Estimates from a network trained on simulations for possibly hypothetical materials (not calculations)

[ML-r²SCAN+rVV10] TiSe2/monolayer WSi2N4: unrelaxed work of separation = 0.29 J/m²
[ML-r²SCAN+rVV10] As(0001)/monolayer InSe: unrelaxed work of separation = 0.23 J/m²
[ML-r²SCAN+rVV10] CoSi2(111)/monolayer phosphorene: unrelaxed work of separation = 1.28 J/m²
[ML-r²SCAN+rVV10] monolayer BiOI on In(101): unrelaxed work of separation = 0.32 J/m²
[ML-r²SCAN+rVV10] TaS2/monolayer SnS2: unrelaxed work of separation = 0.24 J/m²
[ML-r²SCAN+rVV10] Ti(10-11)/monolayer HfSe2: unrelaxed work of separation = 2.43 J/m²
[ML-r²SCAN+rVV10] Sn(101)/monolayer BiOBr: unrelaxed work of separation = 0.26 J/m²
[ML-r²SCAN+rVV10] AuIn2(111)/monolayer SnSe2: unrelaxed work of separation = 0.83 J/m²